Surrogate-model predictions

Ba<sub>2</sub>MgWO<sub>6</sub>(110) [Fm-3m]/LaOF(100) [P4/nmm] interface / ML-estimated r2SCAN+rVV10 / work of separation: 0.95 J/m²
YGa<sub>2</sub>(0001) [P6/mmm]/V<sub>3</sub>B<sub>4</sub>(001) [Immm] interface / ML-estimated r2SCAN+rVV10 / work of separation: 3.27 J/m²
SrSn(001) [Cmcm]/Pt<sub>2</sub>B(0001) [P6<sub>3</sub>/mmc] interface / ML-estimated r2SCAN+rVV10 / work of separation: 2.45 J/m²
V<sub>2</sub>C(010) [Pbcn]/TmAu(111) [Pm-3m] interface / ML-estimated r2SCAN+rVV10 / work of separation: 3.2 J/m²
NdCd(100) [Pm-3m]/SrPd<sub>2</sub>(100) [Fd-3m] interface / ML-estimated r2SCAN+rVV10 / work of separation: 3.01 J/m²
I41/amd In2S3(001) on Fm-3m PrN(100) / ML-estimated r2SCAN+rVV10 / work of separation: 0.96 J/m²
Pm-3m LaSn3(100) on Pnma NiGe(011) / ML-estimated r2SCAN+rVV10 / work of separation: 1.87 J/m²
GeO<sub>2</sub>(10-10) [P3<sub>1</sub>21]/K<sub>2</sub>SiF<sub>6</sub>(111) [Fm-3m] interface / ML-estimated r2SCAN+rVV10 / work of separation: 0.55 J/m²
Pnma CoB(110) on F-43m GaAs(110) / ML-estimated r2SCAN+rVV10 (remark: this method failed a lab check: work of separation) / work of separation: 2.47 J/m²
P63/mmc Lu(0001) on Pnma PdGe(011) / ML-estimated r2SCAN+rVV10 / work of separation: 3.69 J/m²
Pnma TiB(001) on Pbam Ru5Si3(010) / ML-estimated r2SCAN+rVV10 / work of separation: 4.93 J/m²
ZrRh<sub>3</sub>(111) [Pm-3m]/Pd(110) [Fm-3m] interface / ML-estimated r2SCAN+rVV10 / work of separation: 3.87 J/m²
BN(0001) [P6<sub>3</sub>/mmc]/CsS(011) [Immm] interface / ML-estimated r2SCAN+rVV10 / work of separation: 0.25 J/m²
P21212 Pd7Se4(010) on Pbam Y4C5(110) / ML-estimated r2SCAN+rVV10 / work of separation: 2.53 J/m²
Sn(100) [I4<sub>1</sub>/amd]/ZnO(0001)A [P6<sub>3</sub>mc] interface / ML-estimated r2SCAN+rVV10 (remark: this method failed a lab check: work of separation) / work of separation: 1.75 J/m²
MgGeN<sub>2</sub>(010) [Pna2<sub>1</sub>]/Ba<sub>3</sub>GeO(010) [Pnma] interface / ML-estimated r2SCAN+rVV10 / work of separation: 1.11 J/m²
Ge<sub>2</sub>Sb<sub>2</sub>Te<sub>5</sub>(0001) [P-3m1]/GeO<sub>2</sub>(10-10) [P3<sub>1</sub>21] interface / ML-estimated r2SCAN+rVV10 / work of separation: 0.61 J/m²
YSi<sub>2</sub>(001) [I4<sub>1</sub>/amd]/AlInN<sub>2</sub>(100) [Pmc2<sub>1</sub>] [wurtzite (11-20)] interface / ML-estimated r2SCAN+rVV10 (remark: this method failed a lab check: work of separation) / work of separation: 2.38 J/m²
La(001) on top of ζ-Fe2N-structured Mo<sub>2</sub>C(111) / ML-estimated r2SCAN+rVV10 (remark: this method has passed no lab check, and failed one on pairs that react) / work of separation: 3.08 J/m²
P-62m Yb3Si5(10-11) on Fm-3m SrCl2(110) / ML-estimated r2SCAN+rVV10 (remark: this method failed a lab check: work of separation) / work of separation: 0.75 J/m²
CuMnAs(100) [P4/nmm]/TaAs(001) [I4<sub>1</sub>md] interface / ML-estimated r2SCAN+rVV10 / work of separation: 3.46 J/m²
DyH<sub>2</sub>(111) [Fm-3m]/Cu<sub>2</sub>CdSiS<sub>4</sub>(010) [Pmn2<sub>1</sub>] interface / ML-estimated r2SCAN+rVV10 (remark: this method failed a lab check: work of separation) / work of separation: 1.21 J/m²
Ni(100) [Fm-3m]/Re(0001) [P6<sub>3</sub>/mmc] interface / ML-estimated r2SCAN+rVV10 / work of separation: 5.55 J/m²
Ac(100) [Fm-3m]/CaZrO<sub>3</sub>(001) [Pnma] interface / ML-estimated r2SCAN+rVV10 (remark: this method failed a lab check: work of separation) / work of separation: 1.25 J/m²
Pt<sub>3</sub>Si(110) [C2/m]/MgAu(111) [Pm-3m] interface / ML-estimated r2SCAN+rVV10 / work of separation: 2.6 J/m²
Ga<sub>2</sub>AsP(001) [P-4m2] [zincblende (100)]/Ge(100) [Fd-3m] interface / ML-estimated r2SCAN+rVV10 / work of separation: 1.14 J/m²
AgMg(110) on top of TiSi<sub>2</sub>(010) (C54 type) / ML-estimated r2SCAN+rVV10 (remark: this method has passed no lab check, and failed one on pairs that react) / work of separation: 1.99 J/m²
TiGa<sub>3</sub>(001) [I4/mmm]/TaN(10-11) [P-62m] interface / ML-estimated r2SCAN+rVV10 / work of separation: 3.25 J/m²
HgF<sub>2</sub>(100) [Fm-3m]/Ge(110) [Fd-3m] interface / ML-estimated r2SCAN+rVV10 / work of separation: 2.39 J/m²
C(0001) [P6<sub>3</sub>/mmc]/SrS(100) [Fm-3m] interface / ML-estimated r2SCAN+rVV10 (remark: this method failed a lab check: work of separation) / work of separation: 0.29 J/m²
CaWO<sub>4</sub>(001) [I4<sub>1</sub>/a]/Cs<sub>2</sub>ZrCl<sub>6</sub>(100) [Fm-3m] interface / ML-estimated r2SCAN+rVV10 / work of separation: 0.23 J/m²
Pm-3m SrTl(110) on P-3m1 Pr2O2Se(0001) / ML-estimated r2SCAN+rVV10 (remark: this method failed a lab check: work of separation) / work of separation: 0.82 J/m²